Q: What does ML-r2SCAN meta-GGA give for Bi2Ge3Os7S20 in Pnnm (calculated at 300 K)?
A: The κ_L at 100 nm grain size is 2.8 W/m-K.

Task: estimate the ML-r2SCAN meta-GGA result for Al2As4O14Sr in P-1 (calculated at 300 K).
Answer: κ_L at 100 nm grain size 2.6 W/m-K

Task: estimate the ML-r2SCAN+rVV10 result for RbNa2Ag3As2 in R-3m (at 300 K).
Answer: κ_L at 100 nm grain size 0.9 W/m-K

Task: estimate the ML-r2SCAN meta-GGA result for Nb2O6Ra in Pbam (calculated at 300 K).
Answer: κ_L at 100 nm grain size 2.9 W/m-K